ML estimates (not calculations).

ML-r²SCAN+rVV10 with HSE06 band edges run on Rh (100) deposited on Ga₂AsP (001) [zincblende (100)] (remark: this method failed a lab check) finished: Schottky barrier height for holes = 0.6 eV
ML-r²SCAN with HSE06 band edges run on Ba₂Al₂O₅ (barium aluminum oxide) (C2/m), Eu(Ba) defect, at the allowed chemical potentials that minimize its formation energy (remark: further charges may be stable) finished: energy of formation for net charge 0 with the electron chemical potential at the VBM = 0.4 eV